1. orthorhombic F3Cu6Si5 [Immm, No. 71]: ML-DFT-r2SCAN DOS at the Fermi level 0.22 per eV per atom
2. rhombohedral Er2SI2 [R-3m, No. 166]: ML-r2SCAN+rVV10 DOS at the Fermi level 0.25 per eV per atom
3. orthorhombic VCr2 [Cmcm, No. 63]: ML-DFT-r2SCAN DOS at the Fermi level 0.6 per eV per atom
4. Ba2Pt5As4 [Cmce]: ML-DFT-r2SCAN DOS at the Fermi level 0.43 per eV per atom